## B$_{2}$O$_{3}$NH$_{3}$ in R3, rhombohedral, magnesium at the hydrogen position (MgH)
ML-hybrid DFT (HSE06) results
remark: further charges may be stable
(+1/0) thermodynamic transition level above the valence band edge: 5.1 eV

## Ni2Sc2O7 in Fd-3m, Cl on O's site
ML-r²SCAN with HSE06 band edges results
remark: further charges may be stable
(+1/0) thermodynamic transition level above the valence band edge: 1.9 eV

## Mg3Bi2 in I-42d, interstitial Mg
ML-hybrid DFT (HSE06) results
remark: further charges may be stable
(+1/0) thermodynamic transition level above the valence band edge: 0.7 eV

## CuAl3P2Se2 in P-4m2, Ta on Cu's site
ML-r²SCAN with HSE06 band edges results
remark: further charges may be stable
(+1/0) thermodynamic transition level above the valence band edge: 1.3 eV

## Mg5Zn3Ge2Te10 in P-4m2, interstitial Zn
ML-r²SCAN+rVV10 with HSE06 band edges results
remark: further charges may be stable
(+1/0) thermodynamic transition level above the valence band edge: 0.8 eV

## BaSi$_{2}$O$_{2}$N$_{2}$ in Pbcn, orthorhombic, aluminum at the nitrogen position (AlN)
ML-hybrid DFT (HSE06) results
remark: further charges may be stable
(+1/0) thermodynamic transition level above the valence band edge: 2.9 eV

## Bi$_{3}$NaO$_{6}$ in P-1, triclinic, tin at the bismuth position (SnBi)
ML-hybrid DFT (HSE06) results
remark: further charges may be stable
(+1/0) thermodynamic transition level above the valence band edge: 1.3 eV

## Bi$_{3}$InO$_{6}$ in R-3, rhombohedral, tin at the indium position (SnIn)
ML-hybrid DFT (HSE06) results
remark: further charges may be stable
(+1/0) thermodynamic transition level above the valence band edge: 2.9 eV

## ZnTiSb2 in Pna21, Ti on Sb's site
ML-hybrid DFT (HSE06) results
remark: further charges may be stable
(+1/0) thermodynamic transition level above the valence band edge: 0.2 eV

## Na$_{2}$ZnGeSe$_{4}$ in P4$_{2}$bc, tetragonal, platinum at the sodium position (PtNa)
ML-hybrid DFT (HSE06) results
remark: further charges may be stable
(+1/0) thermodynamic transition level above the valence band edge: 1.0 eV

## SrCu2SiS4 in P3121, S vacancy
ML-r²SCAN+rVV10 with HSE06 band edges results
remark: further charges may be stable
(+1/0) thermodynamic transition level above the valence band edge: 0.7 eV

## BaMg$_{2}$As$_{2}$ in P-3m1, trigonal, antimony at the magnesium position (SbMg)
ML-hybrid DFT (HSE06) results
remark: further charges may be stable
(+1/0) thermodynamic transition level above the valence band edge: 1.5 eV